Within ML-r²SCAN, GdGe₃₅Mo₃₅V [P1] is found to have a bulk modulus of 179 GPa.
AlFeIr₃Li [P3m1] was studied in ML-r²SCAN, where its bulk modulus equals 229 GPa.
Within ML-GGA-PBEsol, CMgNb₂O₂ [P3̄m1] is found to have a bulk modulus of 219 GPa.
AgAu₂Ga [Pnma] was studied in ML-r²SCAN, where its bulk modulus equals 110 GPa.
Within ML-r²SCAN, Zr12AlSb3 [P4/mmm] is found to have a bulk modulus of 108 GPa.
Within ML-r²SCAN, Ba₄P₄Zr [P4̄3n] is found to have a bulk modulus of 40.4 GPa.
Y15Te4Ru6S2 [Cmce] was studied in ML-r2SCAN+rVV10, where its bulk modulus equals 74 GPa.
Within ML-r²SCAN, TiLaPd6 [P4/mmm] is found to have a bulk modulus of 150 GPa.
Within ML-r2SCAN+rVV10, Rb3Sr8Ga6Ge7As6P3 [P4/mmm] is found to have a bulk modulus of 41.0 GPa.
IrSbTi [F4̄3m] was studied in ML-r²SCAN, where its bulk modulus equals 171 GPa.
Ti3ZrC4 [Pm-3m] was studied in ML-GGA-PBEsol, where its bulk modulus equals 255 GPa.
Within ML-r²SCAN, In₇Sc₃Ti₄ [C2/m] is found to have a bulk modulus of 82 GPa.
Within ML-r²SCAN, CaB6Ge [Pc] is found to have a bulk modulus of 145 GPa.
Within ML-LDA, Dy₁₀In₆Rh₉S₁₄Se₆ [Cm] is found to have a bulk modulus of 100 GPa.
Within ML-r²SCAN, ZnSc2Se4 [Cm] is found to have a bulk modulus of 62 GPa.
AsIrTi [Pnma] was studied in ML-r2SCAN+rVV10, where its bulk modulus equals 218 GPa.
Within ML-r²SCAN, InSi16Ni8Au3 [R-3m] is found to have a bulk modulus of 150 GPa.
CaNNi₂Si [Cmcm] was studied in ML-r²SCAN, where its bulk modulus equals 147 GPa.
AgNpPt₄ [F4̄3m] was studied in ML-r2SCAN+rVV10, where its bulk modulus equals 197 GPa.
PdHf15O32 [P1] was studied in ML-r²SCAN, where its bulk modulus equals 211 GPa.
Be₃GaNi₄ [P4/mmm] was studied in ML-r²SCAN, where its bulk modulus equals 195 GPa.
Within ML-r2SCAN+U, CNi₂O₈Ta₂ [P2₁/c] is found to have a bulk modulus of 158 GPa.
Ge₄Ir₄KNaZn₂ [P4mm] was studied in ML-r2SCAN+rVV10, where its bulk modulus equals 53 GPa.
Mg₅Se₈ [P4₃32] was studied in ML-r2SCAN+U, where its bulk modulus equals 47.1 GPa.
Within ML-r²SCAN, OSn₃Ti₅ [P6₃/mcm] is found to have a bulk modulus of 128 GPa.
double perovskite MgO₆Sm₂Ti was studied in ML-r2SCAN+U, where its bulk modulus equals 175 GPa.
EuIr8O14 [Pbam] was studied in ML-r²SCAN, where its bulk modulus equals 243 GPa.
Within ML-r²SCAN, BGa₅N₇Sc [P1] is found to have a bulk modulus of 190 GPa.
CoSiZn₃ [P2₁3] was studied in ML-GGA-PBEsol, where its bulk modulus equals 135 GPa.
ZnSn16Pd3Au8 [Cm] was studied in ML-r²SCAN, where its bulk modulus equals 82 GPa.
Mn₂N₂O [P1] was studied in ML-r²SCAN, where its bulk modulus equals 99 GPa.
Within ML-r²SCAN, NiPdSi [F-43m] is found to have a bulk modulus of 187 GPa.